Surrogate-model predictions

Calculations on body-centered cubic Li(100) deposited on tetragonal SrWO<sub>4</sub>(001) with estimated r2SCAN+rVV10 (remark: this method failed a lab check: work of separation) yield a work per unit area to separate the interface into two free surfaces of 0.81 J/m^2.
Calculations on orthorhombic Zr<sub>3</sub>AlN(010) deposited on TiO<sub>2</sub>(110) [P4<sub>2</sub>/mnm] with estimated r2SCAN+rVV10 (remark: this method failed a lab check: work of separation) yield a work per unit area to separate the interface into two free surfaces of 3.68 J/m^2.
Calculations on monoclinic NbTe<sub>2</sub>(20-1) deposited on hexagonal NbB<sub>2</sub>(0001) with estimated r2SCAN+rVV10 yield a work per unit area to separate the interface into two free surfaces of 2.16 J/m^2.
Calculations on TaN(11-20) [P-6m2] deposited on monoclinic Lu<sub>2</sub>WO<sub>6</sub>(101) with estimated r2SCAN+rVV10 (remark: this method failed a lab check: work of separation) yield a work per unit area to separate the interface into two free surfaces of 2.29 J/m^2.
Calculations on t-ZrO<sub>2</sub>(001) deposited on trigonal SiO<sub>2</sub>(01-11) with estimated r2SCAN+rVV10 yield a work per unit area to separate the interface into two free surfaces of 2.12 J/m^2.
With estimated r2SCAN+rVV10, we obtain for Cmcm Zr3AlN(001) on Cm B4C(010) (remark: this method failed a lab check: work of separation) a work per unit area to separate the interface into two free surfaces of 4.19 J/m^2.
Calculations on an Os(0001)/PtSi(011) (MnP type) stack with estimated r2SCAN+rVV10 (remark: this method has passed no lab check, and failed one on pairs that react) yield a reversible work per unit area to separate the interface into two free surfaces of 3.67 J/m^2.
Calculations on pyrite CuS<sub>2</sub>(100) deposited on cubic ScAl<sub>3</sub>(100) with estimated r2SCAN+rVV10 yield a work per unit area to separate the interface into two free surfaces of 3.12 J/m^2.
With estimated r2SCAN+rVV10, we obtain for I4/mcm Mo2B(101) on I4/mmm Y2BiO2(103) a work per unit area to separate the interface into two free surfaces of 2.24 J/m^2.
With estimated r2SCAN+rVV10, we obtain for hexagonal Hf<sub>5</sub>Si<sub>3</sub>(10-10) deposited on rhombohedral TiNb<sub>3</sub>O<sub>6</sub>(10-11) (remark: this method failed a lab check: work of separation) a work per unit area to separate the interface into two free surfaces of 2.63 J/m^2.
With estimated r2SCAN+rVV10, we obtain for orthorhombic Nb<sub>2</sub>C(100) deposited on rhombohedral RbDyS<sub>2</sub>(10-11) (remark: this method failed a lab check: work of separation) a work per unit area to separate the interface into two free surfaces of 1.73 J/m^2.
With estimated r2SCAN+rVV10, we obtain for D0a Cu<sub>3</sub>Al(100) deposited on cubic C(111) (remark: this method failed a lab check: work of separation) a work per unit area to separate the interface into two free surfaces of 4.49 J/m^2.
With estimated r2SCAN+rVV10, we obtain for a Bi(0001)/TaC(110) (rock salt type) stack (remark: this method has passed no lab check, and failed one on pairs that react) a reversible work per unit area to separate the interface into two free surfaces of 1.51 J/m^2.
Calculations on orthorhombic V<sub>6</sub>Si<sub>5</sub>(011) deposited on tetragonal AgInSe<sub>2</sub>(101) with estimated r2SCAN+rVV10 (remark: this method failed a lab check: work of separation) yield a work per unit area to separate the interface into two free surfaces of 1.8 J/m^2.
With estimated r2SCAN+rVV10, we obtain for tetragonal ZrH<sub>2</sub>(101) deposited on orthorhombic CaTiO<sub>3</sub>(010) (remark: this method failed a lab check: work of separation) a work per unit area to separate the interface into two free surfaces of 1.54 J/m^2.
Calculations on Fm-3m LiCl(100) on P3121 GeO2(10-11) with estimated r2SCAN+rVV10 yield a work per unit area to separate the interface into two free surfaces of 0.89 J/m^2.
Calculations on 3C-Ag(111) deposited on CsCl-type YAg(100) with estimated r2SCAN+rVV10 yield a work per unit area to separate the interface into two free surfaces of 2.43 J/m^2.
With estimated r2SCAN+rVV10, we obtain for tetragonal MoB(001) deposited on hexagonal AlB<sub>2</sub>(10-12) a work per unit area to separate the interface into two free surfaces of 3.73 J/m^2.
With estimated r2SCAN+rVV10, we obtain for monoclinic Co<sub>2</sub>Al<sub>9</sub>(101) deposited on trigonal CaCd<sub>2</sub>Sb<sub>2</sub>(0001) (remark: this method failed a lab check: work of separation) a work per unit area to separate the interface into two free surfaces of 1.53 J/m^2.
With estimated r2SCAN+rVV10, we obtain for cubic Cs<sub>2</sub>GeF<sub>6</sub>(110) deposited on hexagonal SrCuAs(10-10) a work per unit area to separate the interface into two free surfaces of 0.52 J/m^2.
Calculations on tetragonal Sr<sub>4</sub>As<sub>2</sub>O(001) deposited on rhombohedral NaLuS<sub>2</sub>(10-14) with estimated r2SCAN+rVV10 yield a work per unit area to separate the interface into two free surfaces of 0.63 J/m^2.
With estimated r2SCAN+rVV10, we obtain for cubic RuAl(110) deposited on hexagonal SrAs(10-10) (remark: this method failed a lab check: work of separation) a work per unit area to separate the interface into two free surfaces of 2.29 J/m^2.
Calculations on Pmmn Ag3Sn(100) on Fm-3m NbN(100) with estimated r2SCAN+rVV10 yield a work per unit area to separate the interface into two free surfaces of 1.44 J/m^2.
Calculations on hexagonal close-packed Os(0001) deposited on rhombohedral BaNiF<sub>6</sub>(11-20) with estimated r2SCAN+rVV10 (remark: this method failed a lab check: work of separation) yield a work per unit area to separate the interface into two free surfaces of 2.22 J/m^2.
Calculations on cubic ScPt(110) deposited on α-CaF<sub>2</sub>(110) with estimated r2SCAN+rVV10 (remark: this method failed a lab check: work of separation) yield a work per unit area to separate the interface into two free surfaces of 0.99 J/m^2.
Calculations on a V(111)/Ag2BaSnSe4(010) stack with estimated r2SCAN+rVV10 (remark: this method failed a lab check: work of separation) yield a work per unit area to separate the interface into two free surfaces of 2.84 J/m^2.
Calculations on orthorhombic Ti<sub>9</sub>Se<sub>2</sub>(010) deposited on C11b TaNi<sub>2</sub>(001) with estimated r2SCAN+rVV10 yield a work per unit area to separate the interface into two free surfaces of 3.41 J/m^2.
With estimated r2SCAN+rVV10, we obtain for tetragonal Nb<sub>4</sub>O<sub>5</sub>(201) deposited on hexagonal Hf<sub>3</sub>Al<sub>3</sub>C<sub>5</sub>(0001) a work per unit area to separate the interface into two free surfaces of 3.26 J/m^2.
Calculations on rhombohedral Ca<sub>2</sub>Pt<sub>3</sub>O<sub>8</sub>(0001) deposited on trigonal HfS<sub>2</sub>(0001) with estimated r2SCAN+rVV10 yield a work per unit area to separate the interface into two free surfaces of 0.55 J/m^2.
Calculations on tetragonal Ta<sub>2</sub>Ni(110) deposited on orthorhombic ScAlN<sub>2</sub>(100) [wurtzite (11-20)] with estimated r2SCAN+rVV10 (remark: this method failed a lab check: work of separation) yield a work per unit area to separate the interface into two free surfaces of 3.58 J/m^2.
With estimated r2SCAN+rVV10, we obtain for an Y(0001)/OsO<sub>2</sub>(101) (rutile type) stack (remark: this method has passed no lab check, and failed one on pairs that react) a reversible work per unit area to separate the interface into two free surfaces of 4.68 J/m^2.
Calculations on cubic CoSi<sub>2</sub>(111) deposited on cubic NaCl(100) with estimated r2SCAN+rVV10 (remark: this method failed a lab check: work of separation) yield a work per unit area to separate the interface into two free surfaces of 0.35 J/m^2.